PbBi2F8 in C2/m / an ML model of an optimally tuned hybrid / estimated bandgap 6.70 eV
ordered RuSn$_{0.5}$Si$_{0.5}$ in P4/mmm, tetragonal / ML-hybrid DFT (HSE06) / estimated bandgap 0.00 eV
Ag$_2$HfTeO$_6$ in R3, rhombohedral / ML-hybrid DFT (HSE06) / estimated bandgap 2.45 eV
Sc$_3$ZrO in P4/mmm, tetragonal / ML-hybrid DFT (HSE06) / estimated bandgap 0.00 eV
SrCa2H6 in Pnma / ML-hybrid DFT (HSE06) / estimated bandgap 4.07 eV
YZr$_3$C$_2$O$_2$ in R-3m, rhombohedral / ML-hybrid DFT (HSE06) / estimated bandgap 0.00 eV
Na$_3$Zn$_2$OF$_7$ in P6$_3$/mmc, hexagonal / ML-hybrid DFT (HSE06) / estimated bandgap 3.30 eV
Er2ScAs3 in Immm / ML-hybrid DFT (HSE06) (remark: 4f levels left out) / estimated bandgap 0.00 eV